Surrogate-model predictions

hafnon, HfSiO4, complex of Fe at a Hf site and the Hf vacancy by surrogate HSE06 → fixed-charge binding energy (q = -3) 0.01 eV
wurtzite GaN (P63mc), single Hf atom replacing Ga with one Ba atom in place of a host Ga atom as its nearest neighbour by estimated HSE06 → stabilization energy of the pair in Ba_Ga(+1) + Hf_Ga(+1) → Ba_Ga–Hf_Ga(+2) -0.11 eV
wurtzite ZnO (P63mc), As on O's site next to S on O's site by estimated HSE06 → binding energy of the neutral pair 0.33 eV
monoclinic ZrO2 (P21/c), C on Zr's site next to a vacancy of O by surrogate HSE06 → neutral complex dissociation energy 1.8 eV